Crystal; Space group; Theory; Remark; Result
amorphous Te59Si35La6 oxide; -; ML-r2SCAN+rVV10; a learned potential made the glass; mass density (ρ) 4.63 g/cc
amorphous SnMgSiOx (Sn:Mg:Si = 66:30:4); -; ML-r2SCAN+rVV10; a learned potential made the glass; Young's modulus E 127 GPa
Sb2MoO5Cl2; C2/m; ML-r2SCAN+D4; -; estimated electronic band gap 2.11 eV
amorphous SiO₂/HfO₂ with a mixed-oxide dipole layer (75% Sn, 25% Ca); -; ML-r²SCAN; "a learned potential made the glass; this method failed a lab check; the HfO2 is largely crystalline"; V_th shift -0.253 V